Within ML-r²SCAN+U, Na3Ca2MoO6 (C2/m) is found to have an incompressibility of 88 GPa. the PdSn4–InGaAs2(001) interface was studied in ML-r²SCAN with HSE06 band edges (remark: this method failed a lab check), where its Schottky barrier Φ_n equals -0.02 eV. Within ML-DFT-r2SCAN, the (122) surface plane of Co6Ga3In3Nb2Lu6 (Amm2, No. 38) is found to have an E_vac − E_F of 3.86 eV. Within ML-r²SCAN+rVV10, I-42d AgAlTe2(110) on Cmc21 K2S3(010) (remark: this method failed a lab check) is found to have a work of separation W_sep of 0.49 J m⁻².